Nb4V5Ru2C7 (I4/m), (310) facet | ML-r²SCAN | work function φ 4.1 eV
I4/mmm Ba2PbO4(001) on P21/c LaVO4(001) | ML-r²SCAN+rVV10 with HSE06 band edges | valence band step from LaVO4 to Ba2PbO4 1.2 eV
Mg2Cd2Te3S (C2), (20-1) facet | ML-r²SCAN+rVV10 | valence band maximum below the vacuum level 5.9 eV
amorphous Ni35Hf51N14 | ML-r²SCAN (remark: a learned potential made the glass) | ΔE_form -0.6 eV/atom